| compound | space group | functional | max. plasma freq. [eV] |
|---|---|---|---|
| niobium copper boride Nb₅CuB₃ | P3m1 | ML-r²SCAN | 3.43 |